Machine-learning estimates for possibly hypothetical materials (not first-principles results).

According to ML-DFT (r2SCAN), TaV$_3$W$_4$ (Pmmm) has a formation energy from the elements of -0.04 eV per atom.

According to ML-DFT (r2SCAN), a dilute O impurity in titanium (P6$_3$/mmc) has an enthalpy of solution from the pure element of -3.88 eV.

According to ML-DFT (r2SCAN), La$_2$AcBC$_2$N (Cmcm) has a formation energy from the elements of -0.67 eV per atom.

According to ML-r2SCAN+rVV10, ZrO$_2$ (100) (polar orthorhombic hafnia structure) with a TiN (001) overlayer (remark: this method failed a lab check) has an interfacial work of separation of 1.64 J m⁻².

At the ML-r2SCAN with HSE06's shift level, amorphous Bi75Pb17Zn8 oxide (remark: a learned potential made the glass; this method failed a lab check) shows an estimated optical band gap E$_g$ from the Tauc plot of 2.89 eV.

According to ML-r2SCAN+rVV10, Ag$_8$Sn$_7$GeTe$_{14}$S$_2$ (011) (Pm) has a surface energy σ of 0.35 J m⁻².

At the ML-DFT (r2SCAN) level, Ta$_7$NbGe$_2$Mo$_3$C$_9$ (R$\bar{3}$m) shows an estimated electronic band gap of 0.00 eV.

According to ML-DFT (r2SCAN), the (100) surface of BaCuGa3 (I4mm) has a meta-GGA (r2SCAN) adsorption energy for *H of -0.34 eV.

According to ML-r2SCAN+rVV10, Sn$_8$Te$_4$SeS$_3$ (Pmc2$_1$) has a direction-averaged phonon thermal conductivity of the isotopically pure crystal at 300 K from the Boltzmann transport equation with r2SCAN of 0.93 W/mK.

According to ML-r2SCAN+rVV10, Hf$_{0.64}$Nb$_{0.36}$O$_{2.18}$ glass (remark: a learned potential made the glass) has an E$_{form}$ of -3.40 eV per atom.

According to ML-vdW-DF-cx, Bi$_2$Te$_2$Se (R$\bar{3}$m) has a formation energy from the elements of -0.28 eV per atom.

According to ML-hybrid DFT (HSE06), Ba$_2$ScUO$_6$ (100) (Fm$\bar{3}$m) (from the bulk band edges) has a VBM depth below vacuum of 4.03 eV.